Approximate values: calculated results with some random noise added.

Approximate r²SCAN ε(+4/0) − Ev for nitrogen replacing oxygen complexed with silicon replacing germanium (NO–SiGe) in rutile GeO2 (#136) (remark: N_O–Si_Ge(+4) has rearranged away from the named sites): about 0.06 eV.
The approximate r²SCAN functional places the ε(0/-1) − Ev for aluminum replacing gallium complexed with iron replacing gallium (AlGa–FeGa) in GaN at 2.4 eV.
System: Ga on Al's site next to Ti on Al's site in alpha-Al2O3 (R-3c); functional: approximate HSE; ε(+1/0) − Ev: about 4.23 eV.
The short answer is that the approximate HSE ε(+1/0) − Ev for P on Si's site next to P on Si's site in zinc-blende SiGe (F-43m, an ordered alloy) (remark: P_Si–P_Si(0) can rearrange into a lower defect; P_Si–P_Si can rearrange into a lower defect; at or just beyond a band edge in HSE06) is 1.21 eV.
When B on Be's site next to B on Be's site in wurtzite BeO (P63mc) is treated with approximate HSE, the ε(-1/-2) − Ev is about 7.67 eV.
For a vacant oxygen site (VO) in wurtzite BeO (#186) (remark: some electrons of v_O(-4) may be the host's own; v_O(-4) has rearranged away from the named sites; v_O(-4) may not be converged; the host may rearrange around v_O(-4)), approximate PBE0 gives the ε(-2/-4) − Ev as 9.50 eV.
In the approximate r²SCAN description of titanium replacing hafnium complexed with nitrogen in an interstitial position (Ti_Hf–N_i) in baddeleyite-type HfO2 (remark: Ti_Hf–N_i can rearrange into a lower defect), the ε(+3/+2) − Ev is 0.6 eV.
Q: What is the approximate HSE ε(+3/+1) − Ev for molybdenum replacing indium complexed with an oxygen interstitial (Mo_In–O_i) in bixbyite In2O3? A: 1.01 eV.
